# Values estimated by a neural network for possibly hypothetical materials

When the (100) surface of NH4K5Zn4Ge5S17 (P21/c) (from the bulk band edges) is calculated with ML-r2SCAN+rVV10, the ionization potential is 5.41 eV.